Surrogate-model predictions

We ran ML-HSE06 on a complex of a Ti-for-Zr substitution and a Sc-for-Hf substitution (TiZr–ScHf) in ordered Hf0.5Zr0.5O2 [Pc] (an ordered alloy) and found that its binding energy Eb (neutral pair from neutral constituents, positive means attraction) is 0.14 eV.
We ran ML-predicted HSE06 on F on O's site next to Ga on O's site in bixbyite In2O3 [Ia-3] and found that its binding energy Eb (F_O (q = +1) + Ga_O (q = 0) → (F_O-Ga_O) (q = +1), positive means attraction) is 0.4 eV.
We ran ML-predicted HSE06 on a complex of interstitial C and a B-for-Ga substitution (C_i–B_Ga) in wurtzite gallium nitride [P6_3mc] and found that its binding energy Eb (Fermi level at the conduction band minimum, positive means attraction) is 1.58 eV.
We ran ML-estimated HSE06 on a complex of a Ti-for-C substitution and a Sc-for-Si substitution (TiC–ScSi) in 4H-silicon carbide [P6_3mc] and found that its binding energy Eb (Sc_Si (q = 0) + Ti_C (q = +2) → (Sc_Si-Ti_C) (q = +2), positive means attraction) is 1.48 eV.
When a complex of P on a lattice site and C on a lattice site (PSi–CSi) in diamond cubic silicon is calculated with ML-estimated HSE06, the binding energy Eb (C_Si (q = 0) + P_Si (q = +1) + 2 e⁻ → (C_Si-P_Si) (q = -1), positive means attraction) is 0.17 eV.
We ran surrogate HSE06 on a complex of a Lu-for-Hf substitution and a B-for-Hf substitution (LuHf–BHf) in o-hafnia [Pca2_1] and found that its binding energy Eb (neutral pair from neutral constituents, positive means attraction) is 1.23 eV.
When Cu on Al's site next to Si on Al's site in alpha-Al2O3 [R-3c] is calculated with ML-predicted HSE06, the binding energy Eb (Cu_Al (q = 0) + Si_Al (q = +1) → (Cu_Al-Si_Al) (q = +1), positive means attraction) is 0.37 eV.
We ran ML-estimated HSE06 on K on B's site next to Na on B's site in h-BN [P63/mmc] and found that its binding energy Eb (K_B (q = -1) + Na_B (q = -1) → (K_B-Na_B) (q = -2), positive means attraction) is 1.9 eV.
When a complex of interstitial O and a C-for-Mg substitution (O_i–C_Mg) in periclase (magnesium oxide) is calculated with surrogate HSE06, the binding energy Eb (Fermi level at the conduction band minimum, positive means attraction) is 1.03 eV.
We ran surrogate HSE06 on a complex of a P-for-Si substitution and a Nb-for-Si substitution (PSi–NbSi) in disilicon dinitride oxide [Cmc2_1] and found that its binding energy Eb (Nb_Si (q = +1) + P_Si (q = +1) → (Nb_Si-P_Si) (q = +2), positive means attraction) is -0.4 eV.
When a complex of an Al-site vacancy and a Ga-for-N substitution (VAl–GaN) in wurtzite aluminum nitride [P6_3mc] is calculated with ML-predicted HSE06, the binding energy Eb (neutral pair from neutral constituents, positive means attraction) is 6.32 eV.
When a complex of interstitial Na and interstitial H (Na_i–H_i) in carbon [Fd-3m] is calculated with ML-HSE06, the binding energy Eb (neutral pair from neutral constituents, positive means attraction) is 3.52 eV.
We ran ML-predicted HSE06 on a complex of interstitial Cu and interstitial Co (Cu_i–Co_i) in α-quartz germania [P3_121] and found that its binding energy Eb (Fermi level in the middle of the gap, positive means attraction) is -0.4 eV.
We ran ML-estimated HSE06 on a complex of interstitial Cu and a Cl-for-S substitution (Cu_i–Cl_S) in molybdenite (molybdenum disulphide) [P6_3/mmc] and found that its binding energy Eb (neutral pair from neutral constituents, positive means attraction) is 0.46 eV.
We ran ML-predicted HSE06 on a complex of interstitial Ni and As on a lattice site (Ni_i–As_Ge) in diamond-cubic germanium and found that its binding energy Eb (neutral pair from neutral constituents, positive means attraction) is -0.01 eV.
We ran estimated HSE06 on a complex of an As-site vacancy and a Ta-for-Al substitution (VAs–TaAl) in zinc blende aluminum arsenide and found that its binding energy Eb (Ta_Al (q = 0) + V_As (q = -1) + e⁻ → (Ta_Al-V_As) (q = -2), positive means attraction) is 1.35 eV.
When a complex of interstitial Fe and a Zn-for-Ti substitution (Fe_i–Zn_Ti) in rutile titanium dioxide [P4_2/mnm] is calculated with surrogate HSE06, the binding energy Eb (neutral pair from neutral constituents, positive means attraction) is 4.46 eV.
We ran estimated HSE06 on Mn on Sn's site next to interstitial Li in alpha-SnO [P4/nmm] and found that its binding energy Eb (Mn_Sn (q = -1) + Li_i (q = +1) → (Mn_Sn-Li_i) (q = 0), positive means attraction) is 0.48 eV.
When a complex of interstitial N and interstitial F (N_i–F_i) in zinc blende Si0.5Ge0.5 (an ordered alloy) is calculated with ML-predicted HSE06, the binding energy Eb (F_i (q = +1) + N_i (q = -1) → (F_i-N_i) (q = 0), positive means attraction) is 1.37 eV.
We ran ML-estimated HSE06 on a complex of a Sc-for-Sn substitution and a Mo-for-Sn substitution (ScSn–MoSn) in rutile tin dioxide and found that its binding energy Eb (Fermi level in the middle of the gap, positive means attraction) is 1.24 eV.
We ran surrogate HSE06 on a complex of a Hf-for-Zr substitution and a C-for-Zr substitution (HfZr–CZr) in baddeleyite (zirconium dioxide) and found that its binding energy Eb (C_Zr (q = 0) + Hf_Zr (q = 0) → (C_Zr-Hf_Zr) (q = 0), positive means attraction) is 0.09 eV.
When a complex of interstitial N and a Fe-for-Hf substitution (N_i–Fe_Hf) in zircon-type hafnium silicate is calculated with ML-HSE06, the binding energy Eb (Fe_Hf (q = 0) + N_i (q = +3) → (Fe_Hf-N_i) (q = +3), positive means attraction) is 1.03 eV.
We ran estimated HSE06 on a complex of interstitial Ga and a Sr-for-Ga substitution (Ga_i–Sr_Ga) in monoclinic gallium(III) oxide and found that its binding energy Eb (Sr_Ga (q = -1) + Ga_i (q = +3) → (Sr_Ga-Ga_i) (q = +2), positive means attraction) is 1.67 eV.
We ran ML-predicted HSE06 on interstitial Cl next to interstitial vanadium (V, which isn't a vacancy) in CaF2 [Fm-3m] and found that its binding energy Eb (neutral pair from neutral constituents, positive means attraction) is 3.96 eV.